Values estimated by a neural network for materials that may not exist (not first-principles results):

We ran ML-r²SCAN on La4Zn5Sb3RhS9 (C2) and found that its shear modulus μ is 31.1 GPa. We ran ML-r²SCAN on Si0.64La0.28Al0.08OxNy glass (N/(N+O) = 0.34) (remark: a learned potential made the glass) and found that its static dielectric constant ε_0 is 12.1. When one magnesium and one gallium atom with their lattice sites swapped in Pr3Mg6Ga5 (Pmmn) (charge: 0) is calculated with ML-r²SCAN, the site-exchange energy for two neighboring atoms is 0.80 eV. When Si0.38Nb0.36Zr0.26O2.18 glass is calculated with ML-r2SCAN+rVV10 (remark: a learned potential made the glass), the density is 3.77 g/cm^3. We ran ML-r²SCAN on the Cu3Ta/HfO2 interface (remark: a learned potential made the glass) and found that its work of separation W_sep without relaxation is 1.54 J m-2. We ran ML-r²SCAN on cubic gadolinium pyrogermanate and found that its predicted electronic band gap is 3.76 eV. We ran ML-r2SCAN+rVV10 on NaBr (100) (Fm-3m) grown on Ba2OTe (001) (P4/nmm) (remark: this method failed a lab check) and found that its work of separation is 0.33 J m-2. When Sr4SiAg2HgGeSe6 (P-1) is calculated with ML-r2SCAN and r2SCAN+rVV10, the electronic part of the relative permittivity (ε_el) is 7.30. When the (001) surface plane of Be2Sn7Te10 (I4/m) is calculated with ML-r²SCAN, the E_vac − E_F is 4.79 eV. We ran ML-r2SCAN+rVV10 on Pd (111) (Fm-3m) grown on SrNb2O6 (011) (P2_1/c) (remark: this method failed a lab check) and found that its work of separation is 0.95 J m-2. When Ca4Pd3Zn (Pmm2) is calculated with ML-r²SCAN, the predicted electronic band gap is 0.00 eV. We ran ML-HSE06 with spin-orbit coupling where it matters, averaged at 300 K, over all directions on Sr14Bi6Sb3As3S14 (C2/c) (carriers: holes) and found that its direction-averaged hole mass from HSE06 is 0.38 m_0.